Surrogate-model predictions

With ML-HSE06, we obtain for a complex of vanadium at an interstitial site and hafnium incorporated on the germanium sublattice in tetragonal GeO2 a binding energy (isolated defects minus complex) for (Hf_Ge-vanadium_i) (q = +3) formed from Hf_Ge (q = 0) + vanadium_i (q = +3) of 0.26 eV. Calculations on the In_Sn–Cl_O center in cassiterite (SnO2) with ML-HSE06 yield a binding energy (isolated defects minus complex) for (Cl_O-In_Sn) (q = +3) formed from Cl_O (q = +2) + In_Sn (q = +1) of 0.64 eV. Calculations on the Te_O–Hf_Al center in α-Al2O3 (R-3c, #167) with estimated HSE06 yield a binding energy (isolated defects minus complex) for neutral pair from neutral constituents of 0.63 eV. With ML-HSE06, we obtain for interstitial vanadium (V, which isn't a vacancy) next to interstitial vanadium (V, which isn't a vacancy) in MgO (Fm-3m) a binding energy (isolated defects minus complex) for (vanadium_i-vanadium_i) (q = +2) formed from vanadium_i (q = +1) + vanadium_i (q = +1) of 0.77 eV.